Formula; Method; Remark; Volumetric mass density [g/cc]
glassy 34.6Ta₂O₅-22.8Ga₂O₃-42.5SiO₂ (mol%); ML-r2SCAN+rVV10; a learned potential made the glass; 5.39
glassy 53SiO₂-36.5CaO-10.5B₂O₃ (mol%); ML-r2SCAN+rVV10; a learned potential made the glass; 2.58
glassy Bi₀.₅₅Zr₀.₄₅O₀.₈₈₁N₀.₅₆₃; ML-r2SCAN+rVV10; a learned potential made the glass; 7.12
melt-quenched amorphous Fe₃₉Mg₃₇B₁₄Ta₁₀; ML-r2SCAN; a learned potential made the glass; 5.49
glassy 85.7WO₃-14.3La₂O₃ (mol%); ML-r2SCAN+rVV10; a learned potential made the glass; 5.85
glassy 44.2Al₂O₃-22.5In₂O₃-26.7SnO₂-6.7ZnO (mol%); ML-r2SCAN+rVV10; a learned potential made the glass; 5.02
glassy 55Y₂O₃-24.8HfO₂-20.2ZrO₂ (mol%); ML-r2SCAN+rVV10; a learned potential made the glass; 5.90
amorphous P44Zr37Ga11Zn8 oxide; ML-r2SCAN+rVV10; a learned potential made the glass; 3.85
glassy 71.3SiO₂-7.5Al₂O₃-7.5B₂O₃-13.8MgO (mol%); ML-r2SCAN+rVV10; a learned potential made the glass; 2.34
glassy Ni₅₆Se₃₀Te₁₄; ML-r2SCAN+rVV10; a learned potential made the glass; 6.63
glassy Hf₀.₅₈La₀.₂₂Ta₀.₁₁Si₀.₀₉O₁.₁₁₉N₀.₅₅₁; ML-r2SCAN+rVV10; a learned potential made the glass; 8.31
glassy Sb₇₀Te₂₃S₇; ML-r2SCAN+rVV10; a learned potential made the glass; 5.91